Surrogate-model predictions

formula & functional & remark & result \\
\hline
YPt$_{2}$ (110) grown on TiAl (110) & estimated r²SCAN+rVV10 & - & work of separation (WoS) 3.6 J m⁻² \\
rhombohedral LiCoO2 (0001) on a cubic PbTiO3 (100) substrate & estimated r²SCAN+rVV10 & - & work of separation (WoS) 1.6 J m⁻² \\
PdCoO$_{2}$ (01-12) grown on cubic CdS (110) & estimated r²SCAN+rVV10 & this method failed a lab check: work of separation & work of separation (WoS) 1.1 J m⁻² \\
V$_{3}$Sb (111) grown on Cu (111) & estimated r²SCAN+rVV10 & - & work of separation (WoS) 3.2 J m⁻² \\
PdCu$_{3}$ (111) grown on NaMgAs (001) & estimated r²SCAN+rVV10 & this method failed a lab check: work of separation & work of separation (WoS) 1 J m⁻² \\
SrN$_{6}$ (011) grown on RbTbS$_{2}$ (10-14) & estimated r²SCAN+rVV10 & - & work of separation (WoS) 0.3 J m⁻² \\
P42/mnm TiO2(100) on Fm-3m NaF(100) & estimated r²SCAN+rVV10 & - & work of separation (WoS) 0.2 J m⁻² \\
Cmcm YSi(001) on P4/mmm TaRu(101) & estimated r²SCAN+rVV10 & - & work of separation (WoS) 2.9 J m⁻² \\
Pt (110) grown on ZrRh$_{3}$ (110) & estimated r²SCAN+rVV10 & - & work of separation (WoS) 6 J m⁻² \\
Co$_{2}$FeAl (110) grown on CuAlSe$_{2}$ (110) & estimated r²SCAN+rVV10 & this method failed a lab check: work of separation & work of separation (WoS) 1.7 J m⁻² \\
Ni (001)/Si-terminated W$_{5}$Si$_{3}$ (110) stack & estimated r²SCAN+rVV10 & this method has passed no lab check, and failed one on pairs that react & interfacial cleavage energy 4.5 J m⁻² \\
ZrH$_{2}$ (101) grown on Cr (111) & estimated r²SCAN+rVV10 & - & work of separation (WoS) 2.6 J m⁻² \\
PdTe (10-10) grown on Sb$_{2}$Te$_{2}$Se (0001) & estimated r²SCAN+rVV10 & this method failed a lab check: work of separation & work of separation (WoS) 0.3 J m⁻² \\
TaB$_{2}$ (10-11) grown on Nd (0001) & estimated r²SCAN+rVV10 & - & work of separation (WoS) 2.9 J m⁻² \\
TaNi$_{2}$ (001) grown on BaMg$_{2}$Bi$_{2}$ (10-11) & estimated r²SCAN+rVV10 & this method failed a lab check: work of separation & work of separation (WoS) 1.8 J m⁻² \\
Ti (0001)/O-terminated PtCoO$_{2}$ (0001) stack & estimated r²SCAN+rVV10 & this method has passed no lab check, and failed one on pairs that react & interfacial cleavage energy 6.8 J m⁻² \\
CrBr$_{3}$ (0001) grown on AlN (0001)A & estimated r²SCAN+rVV10 & - & work of separation (WoS) 0.3 J m⁻² \\
TiGa$_{3}$ (001) grown on CsS (010) & estimated r²SCAN+rVV10 & this method failed a lab check: work of separation & work of separation (WoS) 1 J m⁻² \\
Ti$_{2}$O$_{3}$ (01-12) grown on Sr$_{3}$V$_{2}$O$_{8}$ (01-12) & estimated r²SCAN+rVV10 & this method failed a lab check: work of separation & work of separation (WoS) 1.1 J m⁻² \\
Ti$_{5}$Te$_{4}$ (110) grown on FePt (101) & estimated r²SCAN+rVV10 & - & work of separation (WoS) 1.8 J m⁻² \\
Co (0001)/ZnF$_{2}$ (110) stack & estimated r²SCAN+rVV10 & this method failed a lab check: a work of adhesion's change between two substrates & interfacial cleavage energy 0.7 J m⁻² \\
Tm (10-10) grown on NbRu (111) & estimated r²SCAN+rVV10 & - & work of separation (WoS) 4.2 J m⁻² \\
RuAs$_{2}$ (101) grown on AgGaSe$_{2}$ (101) & estimated r²SCAN+rVV10 & - & work of separation (WoS) 1.2 J m⁻² \\
Pnma Ni2Si(001) on Im-3m K(100) & estimated r²SCAN+rVV10 & - & work of separation (WoS) 1.4 J m⁻² \\